Properties predicted by machine learning (not calculations)

formula; space group; system; functional; result
BaZn4TiO(PO4)4; P4212; at 300 K; ML-r2SCAN meta-GGA; κph ∥ c 1.56 W/(m·K)
CdGaAsSe; R3m; -; ML-r²SCAN+rVV10; effective hole mass along the crystallographic c axis 1.57 m_e
AsCuFO3; C2/c; -; ML-r2SCAN meta-GGA; high-frequency edge of the phonon DOS 954 1/cm
N2Pm3SnSr3Tl; Pmmm; -; ML-r²SCAN+rVV10; light transmittance τv of a 10 nm layer 33.5 %